Approximate values: calculated results with some random noise added.

Modelling orthorhombic BaBr2(001) on top of trigonal GeO2(10-10) with approximate r2SCAN+rVV10 with HSE06 band edges, one finds that the conduction band offset (BaBr2 relative to GeO2) is 1.78 eV.
Modelling Fm-3m KI(100) on I4mm BaSrTi2O6(110) [perovskite (100)] with approximate r2SCAN+rVV10 with HSE06 band edges, one finds that the conduction band offset (KI relative to BaSrTi2O6) is about 3.01 eV.
Modelling cubic BeS(100) on top of SnSe(010) (Cmcm) with approximate r2SCAN+rVV10 with HSE06 band edges, one finds that the conduction band offset (BeS relative to SnSe) is 2.6 eV.
The short answer is that the approximate r2SCAN+rVV10 with HSE06 band edges conduction band offset (LaSeF relative to BaF2) for hexagonal LaSeF(0001) on top of cubic BaF2(111) is -2.00 eV.
Within the approximate r2SCAN+rVV10 with HSE06 band edges approximation, the conduction band offset (GaP relative to Sr3P2O8) for cubic GaP(110) on top of rhombohedral Sr3P2O8(0001) takes the value -5.50 eV.
This section concerns Pnma GeSe(001) on Fm-3m CaS(100), whose conduction band offset (GeSe relative to CaS) in approximate r2SCAN+rVV10 with HSE06 band edges is -1.16 eV.
The predicted conduction band offset (Nd2O2Se relative to Hf2N2S) for P-3m1 Nd2O2Se(0001) on P-3m1 Hf2N2S(0001) (remark: 4f levels left out), using approximate r2SCAN+rVV10 with HSE06 band edges, is 1.47 eV.
Our approximate r2SCAN+rVV10 with HSE06 band edges estimate of the conduction band offset (ZrO2 relative to LiNbO3) for monoclinic ZrO2(110) on top of rhombohedral LiNbO3(11-20) is about 0.46 eV.
The approximate r2SCAN+rVV10 with HSE06 band edges conduction band offset (BN relative to CdSe) for hexagonal BN(0001) on top of cubic CdSe(110) is about 3.97 eV.
The conduction band offset (HfO2 relative to BaTiO3) that approximate r2SCAN+rVV10 with HSE06 band edges assigns to ferroelectric orthorhombic HfO2(110) on top of tetragonal BaTiO3(110) is 3.0 eV.
If approximate r2SCAN+rVV10 with HSE06 band edges is used for orthorhombic Sb2S3(101) on top of rhombohedral KLaS2(10-11), the resulting conduction band offset (Sb2S3 relative to KLaS2) is -0.91 eV.
Going by approximate r2SCAN+rVV10 with HSE06 band edges, the conduction band offset (WSe2 relative to Ga2O3) for hexagonal WSe2(0001) on top of rhombohedral Ga2O3(0001) should be -1.3 eV.
The conduction band offset (MgI2 relative to SrCaSn) that approximate r2SCAN+rVV10 with HSE06 band edges assigns to P-3m1 MgI2(01-11) on Pnma SrCaSn(001) is -0.8 eV.
The value we adopt for the approximate r2SCAN+rVV10 with HSE06 band edges conduction band offset (LiZnN relative to AlF3) of half-Heusler LiZnN(110) on top of rhombohedral AlF3(10-14) is about -3.74 eV.
Here the conduction band offset (KLuS2 relative to TeO3) for R-3m KLuS2(10-14) on R-3c TeO3(01-12) is given by approximate r2SCAN+rVV10 with HSE06 band edges as about 1.76 eV.
The entry for R-3 MnTiO3(01-12) on Pmc21 InGaN2(010) [wurtzite (10-10)] records the approximate r2SCAN+rVV10 with HSE06 band edges conduction band offset (MnTiO3 relative to InGaN2) as 1.8 eV.
